Task: estimate the ML-DFT-r2SCAN result for Ga₃NiBi₂ (P6₃/mmc).
Answer: hyperbolic spectral bandwidth Δ(ħω) 0.00 eV

Q: What does ML-DFT-r2SCAN give for ordered AuGa₀.₇₅Al₀.₂₅ (R3)?
A: The hyperbolic spectral bandwidth Δ(ħω) is 0.00 eV.

Task: estimate the ML-DFT-r2SCAN result for Sc7Al2BiP (I4/mcm).
Answer: hyperbolic spectral bandwidth Δ(ħω) 0.00 eV

Q: What does ML-DFT-r2SCAN give for Pb₂Pt₃Pd₃Si (P6̄2m)?
A: The hyperbolic spectral bandwidth Δ(ħω) is 0.00 eV.

Q: What does ML-DFT-r2SCAN give for Zn₄Cu₃MgCa₂ (P4̄m2)?
A: The hyperbolic spectral bandwidth Δ(ħω) is 0.00 eV.

Task: estimate the ML-DFT-r2SCAN result for Cu₄Pd₂Ca₂P₅ (R3̄m).
Answer: hyperbolic spectral bandwidth Δ(ħω) 0.00 eV

Task: estimate the ML-DFT-r2SCAN result for Ir₂RbSc₂ (P3̄m1).
Answer: hyperbolic spectral bandwidth Δ(ħω) 0.00 eV

Task: estimate the ML-DFT-r2SCAN result for Sr2Ca3HfV4Cu10 (I4/mmm).
Answer: hyperbolic spectral bandwidth Δ(ħω) 0.00 eV

Q: What does ML-DFT-r2SCAN give for AlV₁₁ (Immm)?
A: The hyperbolic spectral bandwidth Δ(ħω) is 0.00 eV.

Task: estimate the ML-DFT-r2SCAN result for ZnRh₃Sr₂ (R3̄m).
Answer: hyperbolic spectral bandwidth Δ(ħω) 0.00 eV

Task: estimate the ML-DFT-r2SCAN result for La₄Si₂GeSbRu₄ (Cc).
Answer: hyperbolic spectral bandwidth Δ(ħω) 0.00 eV

Q: What does ML-DFT-r2SCAN give for CoScAs (P6̄2m)?
A: The hyperbolic spectral bandwidth Δ(ħω) is 0.00 eV.